1. V3Zr/a-Al2O3 interface: ML-r²SCAN (remark: a learned potential made the glass) unrelaxed W_sep 3.44 J/m^2
2. 4H SiC(11-20) grown on AlInP2(100) [zincblende (110)]: ML-r2SCAN+rVV10 with HSE06 band edges valence-band offset (SiC minus AlInP2) -0.51 eV
3. NbMoMn3P5 in P3m1, single Nb ↔ P site swap, charge: 0: ML-r2SCAN+rVV10 energy required to interchange two atoms on nearby lattice sites 3.99 eV
4. SnSi in F-43m: ML-r²SCAN static dielectric constant ε0 14.6
5. amorphous gallium-antimony-selenium-sulfur (8 at.% Ga, 22 at.% Sb, 57 at.% Se and 13 at.% S): an ML model of a learned potential mass density 4.75 g/cc
6. MnGa2Fe4Rh19 in P2/m: ML-r²SCAN (remark: without LO-TO splitting) highest phonon wavenumber at q = 0 (without LO–TO splitting) 267 1/cm
7. TiC(100)/InSe(0001) (P63/mmc) interface: ML-r2SCAN+rVV10 (remark: this method failed a lab check) work of separation per unit area 0.37 J/m^2
8. Mn4Pt3Co in Pm: ML-r²SCAN modulus of rigidity (G) 73 GPa
9. AlAs/Si0.28125Ge0.71875 interface on Al0.5Ga0.5P(001): ML-HSE06 with spin–orbit coupling (remark: this method failed a lab check) conduction-band offset (Si0.28125Ge0.71875 minus AlAs) 0.22 eV
10. ZnGeSiO5(010) slab in Pc: ML-r2SCAN+rVV10 E_vac − E_VBM 7.71 eV
11. Li3CaIn4(211) slab in Im-3m: ML-r2SCAN+rVV10 work function φ 3.43 eV
12. amorphous Si28.6Al5.5La5.1O36.5N24.3: ML-r²SCAN (remark: a learned potential made the glass) form. energy -2.25 eV/atom
13. CaLa7Sc8O24 in Pm: ML-r²SCAN K0 163 GPa
14. zirconium in cobalt at 600 K: ML-r²SCAN grain boundary segregation free energy -0.99 eV
15. TbBi2O4Br in P4/mmm, hydrogen at the oxygen position, growth conditions giving the lowest defect formation energy: ML-r2SCAN with HSE06 band edges (remark: further charges may be stable) formation energy for EF in the middle of the band gap 0.12 eV
16. MgCdSi2P4 in I-4, Al on Mg's site, in the growth that favours it most: ML-r2SCAN with HSE06 band edges (remark: further charges may be stable) formation energy for EF in the middle of the band gap -0.01 eV
17. K2BiInBr6 in R3: ML-r2SCAN+rVV10 predicted E_gap 1.89 eV
18. TaOI2Cl in Cm, (010) surface: ML-r2SCAN+rVV10 E_surf 0.18 J/m^2
19. VCu3P2(20-1) slab in C2/m: ML-r2SCAN+rVV10 work function φ 4.74 eV
20. Hf3Fe9Pd6Au2(131) slab in C2/m: ML-r2SCAN+rVV10 work function φ 4.52 eV
21. Ir(001) bonded to NaF(110) (rock salt type): ML-r2SCAN+rVV10 (remark: this method failed a lab check) interface separation energy 0.73 J/m^2
22. CuMgVO4 in Cmcm: ML-r²SCAN static dielectric constant ε0 12.5
23. amorphous silicon-tellurium-selenium-sulfur (22 at.% Si, 15 at.% Te, 49 at.% Se and 14 at.% S): ML-r2SCAN+rVV10 (remark: a learned potential made the glass) Young's modulus 12.9 GPa
24. I41/a CaWO4(001) on P42/nmc HfO2(001): ML-r2SCAN+rVV10 with HSE06 band edges valence-band offset (CaWO4 minus HfO2) -0.22 eV